monoclinic La12Te3SeS2O12 in C2, (20-3)-oriented surface, from the bulk band edges; ML-r2SCAN; ionization potential (IP) 4.37 eV
cubic ZrBaF6 in Fm-3m, (100)-oriented surface, from the bulk band edges; ML-r2SCAN; ionization potential (IP) 9.79 eV
Li4Al3Hf3O12Br in P-43n, (110) surface, from the bulk band edges; ML-r2SCAN; ionization potential (IP) 7.22 eV
monoclinic VSm3O7 in C2/m, (111)-oriented surface, from the bulk band edges; ML-r2SCAN (remark: 4f levels left out); ionization potential (IP) 6.19 eV
triclinic CeGe7O16 in P-1, (100)-oriented surface, from the bulk band edges; ML-HSE06; ionization potential (IP) 9.28 eV
BAlN2 in P-4m2, (112) surface, from the bulk band edges; ML-r2SCAN; ionization potential (IP) 6.17 eV
hexagonal BaOHBr in P63mc, (11-20)-oriented surface, from the bulk band edges; ML-HSE06; ionization potential (IP) 6.65 eV
YIOS in P4/nmm, (101) surface, from the bulk band edges; ML-r2SCAN; ionization potential (IP) 5.73 eV
orthorhombic Ce2NaC4I4Cl3 in Pca21, (010)-oriented surface, from the bulk band edges; ML-r²SCAN+rVV10; ionization potential (IP) 5.38 eV
orthorhombic Ag3KO2 in Ibam, (011)-oriented surface, from the bulk band edges; ML-r2SCAN; ionization potential (IP) 3.68 eV
tetragonal RuFr4O5 in I4, (130)-oriented surface, from the bulk band edges; ML-HSE06; ionization potential (IP) 3.46 eV
monoclinic V2Cu2O7 in C2/m, (110)-oriented surface, from the bulk band edges; ML-r2SCAN; ionization potential (IP) 7.22 eV
Sr3Al3Ge2SbO14 in P321, (11-21) surface, from the bulk band edges; ML-r2SCAN; ionization potential (IP) 7.22 eV
K4CuSi2O7 in P-1, (01-1) surface, from the bulk band edges; ML-r2SCAN; ionization potential (IP) 3.67 eV
BaS7 in C2, (021) surface, from the bulk band edges; ML-HSE06; ionization potential (IP) 5.69 eV
cubic Cr5Mn5Na6K9O40 in P23, (201)-oriented surface, from the bulk band edges; ML-HSE06; ionization potential (IP) 6.84 eV
hexagonal Sr3SbAs2 in P-62m, (21-30)-oriented surface, from the bulk band edges; ML-HSE06; ionization potential (IP) 2.92 eV
Gd2WO6 in P212121, (120) surface, from the bulk band edges; ML-r2SCAN; ionization potential (IP) 7.06 eV
rhombohedral CoSnC2O6 in R-3, (0001)-oriented surface, from the bulk band edges; ML-HSE06; ionization potential (IP) 5.97 eV
monoclinic In2S3 in P21/m, (101)-oriented surface, from the bulk band edges; ML-r²SCAN+rVV10; ionization potential (IP) 6.60 eV
NaCa3OsO6 in R-3c, (10-11) surface, from the bulk band edges; ML-HSE06; ionization potential (IP) 4.32 eV
rhombohedral ThBiYTe2 in R3m, (11-20)-oriented surface, from the bulk band edges; ML-HSE06; ionization potential (IP) 4.54 eV
cubic TaAlSr2O6 in Fm-3m, (100)-oriented surface, from the bulk band edges; ML-r²SCAN+U; ionization potential (IP) 5.06 eV
orthorhombic Ga3LaO6 in Pbcn, (100)-oriented surface, from the bulk band edges; ML-HSE06; ionization potential (IP) 7.02 eV
rhombohedral WScN3 in R3c, (11-20)-oriented surface, from the bulk band edges; ML-r2SCAN; ionization potential (IP) 6.46 eV
MgAgAs in Pnma, (001) surface, from the bulk band edges; ML-HSE06; ionization potential (IP) 4.07 eV
triclinic Rb2CaF6 in P-1, (01-3)-oriented surface, from the bulk band edges; ML-HSE06; ionization potential (IP) 9.02 eV
Sr3Al2As4 in C2/c, (10-1) surface, from the bulk band edges; ML-r²SCAN+rVV10; ionization potential (IP) 3.78 eV
spinel Sn2GeN4, (310)-oriented surface, from the bulk band edges; ML-r2SCAN; ionization potential (IP) 6.11 eV
Na2Y2Lu6Te15 in P1, (001) surface, from the bulk band edges; ML-r²SCAN+rVV10; ionization potential (IP) 4.35 eV
rhombohedral MnNi2GeO6 in R-3, (01-12)-oriented surface, from the bulk band edges; ML-r²SCAN+U; ionization potential (IP) 6.78 eV
triclinic RbSeS4 in P-1, (1-10)-oriented surface, from the bulk band edges; ML-HSE06; ionization potential (IP) 5.32 eV